Estimated by a model fitted to DFT

bulk hexagonal BN, nearest-neighbor pair of a Mn_i interstitial and a Si_N substitution | surrogate HSE06 (remark: shallow levels aren't counted) | transition level above valence band (0/-1): 5.37 eV
monoclinic HfO2, Re on Hf's site next to interstitial O | ML-HSE06 (remark: shallow levels aren't counted) | -2/-3 thermodynamic level (from VBM): 5.26 eV
4H-SiC, complex of a single Mn interstitial and Si at a site normally held by C at nearest-neighbour separation | ML-HSE06 (remark: shallow levels aren't counted) | +2/+1 ionization level above the VBM: 1.31 eV
InGaZnO4 in P2/m, Ba_Ga-Si_In complex, an ordered alloy | ML-predicted HSE06 (remark: shallow levels aren't counted) | position of the +1/0 level above the VBM: 1.07 eV
fluorite CaF2, Be on Ca's site next to O on F's site | estimated HSE06 (remark: shallow levels aren't counted) | 0/-1 level, VBM-referenced: 4.14 eV
monoclinic ZrO2 in P21/c, As on O's site next to F on O's site | ML-estimated HSE06 (remark: shallow levels aren't counted) | energy of the +2/0 transition above the valence band top: 2.27 eV
2H-WS2 in P63/mmc, As_W-Nb_W complex | estimated HSE06 (remark: shallow levels aren't counted) | E(0/-1) − E_VBM: 0.12 eV
zinc-blende BAs, F_As-V_B complex | ML-predicted HSE06 (remark: shallow levels aren't counted) | (-1/-2) level measured from the valence band maximum: 1.65 eV
β-gallium(III) oxide, defect pair of a substitutional Y impurity at the Ga site and a vanadium interstitial defect | ML-estimated HSE06 (remark: shallow levels aren't counted) | transition level ε(3+/2+) measured from the VBM: 1.87 eV
wurtzite AlN in P63mc, complex of a Na_Al substitution and a Na atom occupying an Al site | estimated HSE06 (remark: shallow levels aren't counted) | thermodynamic +2/+1 level above the valence band: 0 eV
hafnon, HfSiO4, complex of carbon on the hafnium site and phosphorus in place of one oxygen atom | estimated HSE06 (remark: shallow levels aren't counted) | +3/+1 level relative to the VBM: 2.66 eV
HfZrO4 in Pc, nearest-neighbour configuration of substitutional Ti on the Zr site and a single P atom replacing O, an ordered alloy | estimated HSE06 (remark: shallow levels aren't counted) | transition level above valence band (+1/-1): 2.76 eV
C-type Y2O3, Si substituting for O directly beside one Cl atom in an interstitial position | ML-estimated HSE06 (remark: shallow levels aren't counted) | ε(+1/0) − E_V: 3.3 eV
diamond cubic Si, complex of an interstitial Ni atom and interstitial Si at nearest-neighbour separation | surrogate HSE06 (remark: shallow levels aren't counted) | (+2/0) level measured from the valence band maximum: 0.49 eV
cubic Sc2O3 in Ia-3, As_Sc-S_O pair | ML-predicted HSE06 (remark: shallow levels aren't counted) | transition level for 0/-2 relative to the VBM: 4.45 eV
alpha-quartz SiO2, nearest-neighbor pair of a Ga_Si substitution and Cd substituting for Si | surrogate HSE06 (remark: shallow levels aren't counted) | 0/-1 thermodynamic level (from VBM): 1.79 eV
A-type La2O3, Mo-on-La substitution in the first coordination shell of a single Sr atom replacing La | estimated HSE06 (remark: shallow levels aren't counted) | +2/+1 charge-state transition energy above the VBM: 2.39 eV
zinc-blende InP in F-43m, V_In-C_i complex | estimated HSE06 (remark: shallow levels aren't counted) | transition level above valence band (+1/0): 0.5 eV
bixbyite In2O3, Cd_In-N_O complex | ML-HSE06 (remark: shallow levels aren't counted) | transition level above valence band (+3/+2): 1.29 eV
germanium, Pt_Ge substitution next to a Ru_Ge substitution | ML-predicted HSE06 (remark: shallow levels aren't counted) | (0/-1) level measured from the valence band maximum: 0.71 eV
Si2N2O in Cmc21, first-neighbour pair formed by substitutional Cu on the Si site and one C atom in place of a host N atom | estimated HSE06 (remark: shallow levels aren't counted) | ε(0/-1) above the valence band maximum: 1.58 eV
Cu2O in Pn-3m, Be_Cu substitutional defect and one Cl atom in place of a host O atom side by side | ML-HSE06 (remark: shallow levels aren't counted) | +1/0 level, VBM-referenced: 0.46 eV
α-Al2O3, extra Cl atom between lattice sites paired with an interstitial N atom at nearest-neighbour distance | ML-predicted HSE06 (remark: shallow levels aren't counted) | transition level for 0/-1 relative to the VBM: 4.42 eV
wurtzite ZnO in P63mc, complex of Sr in place of one Zn atom and a Zn vacancy | estimated HSE06 (remark: shallow levels aren't counted) | transition level above valence band (-1/-2): 1.24 eV
zinc-blende ZnS, vacancy of Zn next to interstitial Cr | ML-estimated HSE06 (remark: shallow levels aren't counted) | thermodynamic charge transition level (+2/0) from the valence band: 0.13 eV
rhombohedral perovskite LaAlO3, Cu_La-K_La pair | ML-estimated HSE06 (remark: shallow levels aren't counted) | energy of the +1/0 transition above the valence band top: 0.19 eV
rock-salt MgO, Al on Mg's site next to interstitial K | estimated HSE06 (remark: shallow levels aren't counted) | ε(+2/0) − E_V: 6.35 eV
diamond, single Co interstitial immediately neighbouring interstitial Na | ML-predicted HSE06 (remark: shallow levels aren't counted) | location of ε(+2/+1) above the valence band edge: 2.55 eV
rutile GeO2, one K atom in place of a host Ge atom with a single Nb atom replacing Ge as its nearest neighbour | ML-predicted HSE06 (remark: shallow levels aren't counted) | location of ε(+2/+1) above the valence band edge: 0.42 eV
bulk 2H-WSe2, F on Se's site next to a vacancy of Se | ML-HSE06 (remark: shallow levels aren't counted) | (+1/0) level measured from the valence band maximum: 0.63 eV
litharge-type SnO, Re on the Sn sublattice next to the C-on-O substitution | ML-predicted HSE06 (remark: shallow levels aren't counted) | +3/+2 charge-state transition energy above the VBM: 0.28 eV
ZrSiO4 in I41/amd, La occupying one Zr site as a nearest neighbour of the Ti-on-Zr substitution | ML-HSE06 (remark: shallow levels aren't counted) | thermodynamic 0/-1 level above the valence band: 0.6 eV